Surrogate-model predictions

ML-predicted DFT-HSE06 predicts that the Zn_{Zr}-B_{Zr} associate in zircon (ZrSiO4) has a binding energy (positive if they attract) (B_Zr(0) + Zn_Zr(0) → B_Zr–Zn_Zr(0)) of 1.07 eV.
estimated DFT-HSE06 predicts that the Sn_{Zr}-F_{O} associate in monoclinic zirconium dioxide has a binding energy (positive if they attract) (F_O(+1) + Sn_Zr(-2) → F_O–Sn_Zr(-1)) of 0.71 eV.
estimated DFT-HSE06 gives the Sr_{In}-S_{O} associate in cubic indium(III) oxide (remark: shallow levels aren't counted) a transition level above valence band (+3/+1) of 1.33 eV.
estimated DFT-HSE06 predicts that F on O's site next to interstitial Cr in HfO2 (Pca21) (remark: shallow levels aren't counted) has a transition level above valence band (0/-1) of 5.01 eV.
ML-DFT-HSE06 predicts that the Zr_{Al}-Y_{Al} associate in corundum (aluminum oxide) has a binding energy (positive if they attract) (Y_Al(0) + Zr_Al(0) → Y_Al–Zr_Al(0)) of 0.36 eV.
ML-DFT-HSE06 predicts that the O_{i}-Mg_{C} associate in 4H-silicon carbide has a binding energy (positive if they attract) (Mg_C(+2) + O_i(0) → Mg_C–O_i(+2)) of 2.32 eV.
ML-predicted DFT-HSE06 gives the P_{Ge}-B_{Ge} associate in zinc-blende Si0.5Ge0.5 (ordered arrangement of the alloy atoms) a binding energy (positive if they attract) (between neutral defects) of 1.3 eV.
ML-predicted DFT-HSE06 predicts that the V_{Te}-Li_{Zn} associate in zinc telluride (remark: shallow levels aren't counted) has a transition level above valence band (+1/-1) of 1.31 eV.